Machine-learning estimates for known or invented materials (not first-principles results)

formula, symmetry, functional, remark, result
P63/mcm Ti5Si3(10-10) on Pm-3m Na3OCl(110), -, ML-r2SCAN+rVV10, this method failed a lab check, ideal work of separation 1.75 J/m^2
amorphous Ta57Mn17Si14Ti12 oxide, -, ML-r2SCAN+rVV10, a learned potential made the glass, volumetric mass density 5.96 g/cm³
"non-crystalline In2O3-MgO-SnO2-Ga2O3 (35.7 mol% SnO2, 21 mol% In2O3 and 6.4 mol% Ga2O3, balance MgO)", -, ML-r2SCAN+rVV10, a learned potential made the glass, formation energy -2.06 eV atom⁻¹
"non-crystalline SiO2-La2O3-Al2O3 (25.7 mol% La2O3 and 13.2 mol% Al2O3, balance SiO2)", -, ML-r2SCAN+rVV10, a learned potential made the glass, volumetric mass density 4.20 g/cm³
TiCoSb(100) (F-43m)/BaSnO3(100) (Pm-3m) stack, -, ML-r2SCAN+rVV10 with HSE06 band edges, -, VBM of TiCoSb relative to BaSnO3 2.34 eV
a-Nd0.8Sr0.2O1.4 gate dielectric on Si, -, ML-r2SCAN with hybrid band edges, a learned potential made the glass; this method failed a lab check; 4f levels left out, electron tunneling barrier 1.42 eV
CuAl2 contact to N-terminated diamond(100), -, ML-r2SCAN with HSE06 band edges, this method failed a lab check, Schottky barrier to the conduction band 3.27 eV
Ac2CuO4, #139, ML-r2SCAN and HSE06, -, optical dielectric constant 4.64